film of PdCoO<sub>2</sub> on N-terminated diamond(100) by ML-r2SCAN with HSE06 band edges (remark: this method failed a lab check) -> electron barrier height 3.40 eV
amorphous Si66Mg34 oxynitride with 32% N by an ML model of a learned potential -> specific mass 2.71 g/cm^3
MgZr2In4Ag15Sn2 [Fm-3m] by ML-r2SCAN+rVV10 -> estimated E<sub>g</sub> 0.00 eV
Se in Ag at 650 K by ML-r2SCAN -> free energy of solute segregation to grain boundaries -0.32 eV
Nb in Au at 800 K by ML-r2SCAN -> free energy of solute segregation to grain boundaries -0.19 eV
V<sub>2</sub>BaO<sub>4</sub> [P2<sub>1</sub>/c], vacancy-mediated Ba self-diffusion, ion charge: 2, path: the easiest by ML-r2SCAN+U on a learned potential's paths -> migration barrier E<sub>m</sub> 1.36 eV
strontium hafnate/NaTa<sub>0.5</sub>Sb<sub>0.5</sub>O<sub>3</sub> heterojunction, pseudomorphic on Ba<sub>0.5</sub>Pb<sub>0.5</sub>Zr<sub>0.5</sub>Ge<sub>0.5</sub>O<sub>3</sub>(001) by an ML model of a dielectric-dependent hybrid + SOC (remark: this method failed a lab check) -> conduction band lineup (NaTa<sub>0.5</sub>Sb<sub>0.5</sub>O<sub>3</sub> measured from SrHfO<sub>3</sub>) -1.73 eV
Hf–Lu–O–N glass (23.6 at.% Hf, 15.1 at.% Lu, 44.1 at.% O and 17.2 at.% N) by ML-r2SCAN+rVV10 (remark: a learned potential made the glass) -> formation energy -3.15 eV/atom
Si–Al–B–O–N glass (16.2 at.% Si, 15.4 at.% Al, 8.9 at.% B, 40.4 at.% O and 19 at.% N) by ML-r2SCAN (remark: a learned potential made the glass) -> static dielectric constant 6.59
Mn<sub>5</sub>S<sub>8</sub> [C2/m], vacancy-mediated S self-diffusion, ion charge: -2, path: the easiest by ML-r2SCAN on a learned potential's paths -> migration barrier E<sub>m</sub> 1.06 eV
SrTe<sub>2</sub>As<sub>5</sub> [P4<sub>2</sub>/n], vacancy-mediated Sr self-diffusion, ion charge: 2, path: the easiest by ML-HSE06 on a learned potential's paths -> migration barrier E<sub>m</sub> 1.54 eV
Zr2Ta3C4Bi2 [P-3m1] by ML-r2SCAN -> bulk modulus K 87 GPa
Nb–Ge–O glass (21.2 at.% Nb, 8.6 at.% Ge and 70.2 at.% O) by ML-r2SCAN+rVV10 (remark: a learned potential made the glass) -> Young's modulus of elasticity 59 GPa
amorphous Zr79La21 oxide by ML-r2SCAN (remark: a learned potential made the glass) -> static dielectric constant 24.4
W(V) alloy at 750 K by ML-r2SCAN -> free energy of solute segregation to grain boundaries -0.16 eV
monoclinic scandium tantalum niobium telluride ScTaNb$_4$Te$_7$ [No. 7], (201) surface by ML-RPBE -> work function φ 4.08 eV